Estimates for ideal, clean interfaces

Within ML-estimated r2SCAN+rVV10, face-centered cubic Pt(110) covered by orthorhombic YGe(010) is found to have a work of separation (WoS) of 4.61 J/m2. rhombohedral PdCoO2(01-12) covered by tetragonal Ta2B(101) was studied in ML-estimated r2SCAN+rVV10, where its work of separation (WoS) equals 3.72 J/m2. I4/m Ti5Se4(100) on Fddd SrN6(011) was studied in ML-estimated r2SCAN+rVV10 (remark: this method failed a lab check: work of separation), where its work of separation (WoS) equals 0.46 J/m2. B2 PrCd(111) covered by monoclinic TaSb2(10-1) was studied in ML-estimated r2SCAN+rVV10, where its work of separation (WoS) equals 1.98 J/m2. Within ML-estimated r2SCAN+rVV10, Pm-3n Nb3Ge(110) on P63/mmc Cr2AlC(10-10) is found to have a work of separation (WoS) of 3.67 J/m2. antifluorite Rh2P(111) covered by tetragonal TiAl(101) was studied in ML-estimated r2SCAN+rVV10, where its work of separation (WoS) equals 3.54 J/m2. Im-3 IrAs3(110) on Pnma SrZrO3(001) was studied in ML-estimated r2SCAN+rVV10, where its work of separation (WoS) equals 1.19 J/m2. rhombohedral TlErS2(0001) covered by monoclinic CuAl(10-1) was studied in ML-estimated r2SCAN+rVV10 (remark: this method failed a lab check: work of separation), where its work of separation (WoS) equals 0.6 J/m2. Within ML-estimated r2SCAN+rVV10, tetragonal PtS(110) covered by cubic FeNi3(100) (remark: this method failed a lab check: work of separation) is found to have a work of separation (WoS) of 3.02 J/m2. V(110) on top of Ta-terminated ε-Fe2N-type Ta2N(10−11) was studied in ML-estimated r2SCAN+rVV10 (remark: this method has passed no lab check, and failed one on pairs that react), where its interfacial cleavage energy equals 5.08 J/m2. Within ML-estimated r2SCAN+rVV10, tetragonal MnO2(110) covered by orthorhombic YF3(010) is found to have a work of separation (WoS) of 0.74 J/m2. cubic pyrochlore Ca2Nb2O7(110) covered by monoclinic ScNbO4(110) was studied in ML-estimated r2SCAN+rVV10, where its work of separation (WoS) equals 1.13 J/m2. cubic YMg(100) covered by cubic LuMg(111) was studied in ML-estimated r2SCAN+rVV10, where its work of separation (WoS) equals 1.89 J/m2. monoclinic YTaO4(001) covered by rutile-type RuO2(100) was studied in ML-estimated r2SCAN+rVV10 (remark: this method failed a lab check: work of separation), where its work of separation (WoS) equals 1.21 J/m2. Within ML-estimated r2SCAN+rVV10, Pt3Sn(111) on top of fluorite-type CeO2(110) (remark: this method failed a lab check: a work of adhesion's change between two substrates) is found to have an interfacial cleavage energy of 1.11 J/m2. Within ML-estimated r2SCAN+rVV10, cubic MgSe2(100) covered by hexagonal LiO(10-12) is found to have a work of separation (WoS) of 1.19 J/m2. R-3 Mo3Te4(11-20) on C2/c Cu6Sn5(100) was studied in ML-estimated r2SCAN+rVV10, where its work of separation (WoS) equals 1.03 J/m2. Within ML-estimated r2SCAN+rVV10, I4/mmm SrGa4(101) on Cmcm ZrSi2(021) is found to have a work of separation (WoS) of 1.77 J/m2. face-centered cubic Rh(100) covered by cubic YSb(100) was studied in ML-estimated r2SCAN+rVV10, where its work of separation (WoS) equals 3.01 J/m2. Within ML-estimated r2SCAN+rVV10, tetragonal SrMoO4(001) covered by fcc Cu(110) (remark: this method failed a lab check: work of separation) is found to have a work of separation (WoS) of 0.75 J/m2. Im-3m Mo(110) on I4/mmm NbGa3(112) was studied in ML-estimated r2SCAN+rVV10, where its work of separation (WoS) equals 4.39 J/m2. Within ML-estimated r2SCAN+rVV10, Pnma MoGe2(001) on P21/m V2O5(001) (remark: this method failed a lab check: work of separation) is found to have a work of separation (WoS) of 2.56 J/m2. Within ML-estimated r2SCAN+rVV10, Cu3Au-type VIr3(110) covered by MAX-phase Ti2GaN(0001) is found to have a work of separation (WoS) of 6.19 J/m2. cubic InSb(110) covered by cubic TiC(100) was studied in ML-estimated r2SCAN+rVV10 (remark: this method failed a lab check: work of separation), where its work of separation (WoS) equals 0.71 J/m2. Within ML-estimated r2SCAN+rVV10, Sb(0001) on Si-ended Mo3Si(110) (A15 structure) (remark: this method has passed no lab check, and failed one on pairs that react) is found to have an interfacial cleavage energy of 1.14 J/m2. orthorhombic Hf3AlN(001) covered by face-centered cubic Al(111) was studied in ML-estimated r2SCAN+rVV10, where its work of separation (WoS) equals 2.59 J/m2. tetragonal Sn(110) covered by face-centered cubic Ac(110) was studied in ML-estimated r2SCAN+rVV10, where its work of separation (WoS) equals 2.2 J/m2. Within ML-estimated r2SCAN+rVV10, orthorhombic GeSe(100) covered by low-BaSi2O5(100) is found to have a work of separation (WoS) of 0.38 J/m2. Within ML-estimated r2SCAN+rVV10, tetragonal Pb2ZrTiO6(110) [perovskite (100)] covered by cubic SrHg(100) (remark: this method failed a lab check: work of separation) is found to have a work of separation (WoS) of 2.35 J/m2. Within ML-estimated r2SCAN+rVV10, rhombohedral CuRhO2(01-12) covered by triclinic Nb2Se9(001) is found to have a work of separation (WoS) of 1.57 J/m2. Within ML-estimated r2SCAN+rVV10, cubic BaF2(111) covered by monoclinic MgGeO3(110) is found to have a work of separation (WoS) of 0.79 J/m2. Within ML-estimated r2SCAN+rVV10, full-Heusler Co2MnAl(111) covered by rhombohedral Bi(0001) is found to have a work of separation (WoS) of 1.76 J/m2.